Estimated by a model fitted to DFT

Crystal	Symmetry	System	Method	Result
4H-silicon carbide	-	Li at the Si position adjacent to a Cu interstitial (Li_Si–Cuᵢ)	surrogate HSE06	E_b for E_F at the CBM (energy released on pairing) 1.85 eV
diamond cubic Si	Fd-3m	vacancy of Si next to interstitial Cu	surrogate HSE06	E_b for V_Si′ + Cuᵢ• → (V_Si-Cuᵢ)× (energy released on pairing) 1.69 eV
MgO (magnesia)	Fm-3m	Sb at the Mg position adjacent to a F interstitial (Sb_Mg–Fᵢ)	surrogate HSE06	E_b for E_F at the VBM (energy released on pairing) -0.37 eV
monoclinic HfO2	P21/c	Fe on Hf's site next to a vacancy of Hf	surrogate HSE06	E_b for Fe_Hf′′ + V_Hf′′′′ → (Fe_Hf-V_Hf)′′′′′′ (energy released on pairing) -1.44 eV